Surrogate-model predictions

* rhombohedral LaAlO3, Ga_Al-Mg_Al complex: surrogate HSE06 energy gain upon Ga_Al(+1) + Mg_Al(+1) → Ga_Al–Mg_Al(+2) 0.2 eV
* zinc-blende GaP, 1NN complex of substitutional Lu on the Ga site with Al substituting for Ga: surrogate HSE06 equilibrium binding energy at the conduction band's bottom 0.02 eV